compound; symmetry; case; method; remark; result
cobalt disilicide (110)/phosphorene monolayer contact; -; -; ML-r2SCAN+rVV10 with HSE06 band edges; this method failed a lab check; n-type Schottky barrier height 0.58 eV
MoCd2Tl4O11; P1, no. 1; -; ML-r2SCAN+U, with HSE06's ε∞; -; low-frequency dielectric constant 27.7
Na3CuSe4·3H2O; R3, no. 146; -; ML-r²SCAN; -; optical permittivity ε_opt 3.93
As; R-3m, no. 166; Mn as a dilute alloying solute; ML-r2SCAN+rVV10; -; impurity solution energy relative to its pure element 0.26 eV